Surrogate-model predictions

Within ML-predicted HSE06, Se substituting for O complexed with Li substituting for Hf in m-HfO2 is found to have an association energy (Fermi energy at the conduction band edge, > 0 is attractive) of 1.09 eV.